Estimates for ideal, clean interfaces

ML-estimated r2SCAN+rVV10 predicts that the Mo(110)–Al-terminated γ-LiAlO2-structured LiAlO2(101) interface (remark: this method failed a lab check: a work of adhesion's change between two substrates) has an ideal work of separation of 2.14 J/m2.
ML-estimated r2SCAN+rVV10 predicts that W2C(111) (Pbcn)/K2SnCl6(100) (Fm-3m) (remark: this method failed a lab check: work of separation) has an ideal work of separation of 1.01 J/m2.
ML-estimated r2SCAN+rVV10 predicts that CaTi2O4(010) (Cmcm)/AgScO2(01-12) (R-3m) (remark: this method failed a lab check: work of separation) has an ideal work of separation of 1.91 J/m2.
ML-estimated r2SCAN+rVV10 gives Bi2Ir2O7(100) (Fd-3m)/CaZnF4(001) (I4_1/a) (remark: this method failed a lab check: work of separation) an ideal work of separation of 0.62 J/m2.